Task: estimate the ML-HSE06 result for RbPb2TaS4 (Ama2).
Answer: predicted band gap 1.88 eV